Estimated by a model fitted to DFT

Q: What does ML-estimated r2SCAN+rVV10 give for SrN$_2$O$_6$(100) [Pa$\bar{3}$]/PrAlO$_3$(01$\bar{1}$2) [R$\bar{3}$c]?
A: The work of separation is 1.25 J/m².

Task: estimate the ML-estimated r2SCAN+rVV10 result for Fm-3m Ni(100) on R3m NiS(11-20).
Answer: work of separation 3.06 J/m²

Q: What does ML-estimated r2SCAN+rVV10 give for P6/mmm YCo5(11-21) on R-3m KBiS2(10-14) (remark: this method failed a lab check: work of separation)?
A: The work of separation is 2.21 J/m².

Task: estimate the ML-estimated r2SCAN+rVV10 result for Pm-3m LiTl(110) on Pcca BiGaO3(100) (remark: this method failed a lab check: work of separation).
Answer: work of separation 1.36 J/m²